ML-r²SCAN predicts that a neutral vacancy on the O sublattice (v_{O}) in Nb1 O5 V1 (Pnma) (O-rich chemical potentials) has a defect formation enthalpy ΔH_f of 3.80 eV.

ML-r2SCAN and r2SCAN+rVV10 predicts that Cs4ZnAs2 (R-3m) has a high-frequency dielectric constant ε_∞ of 4.81.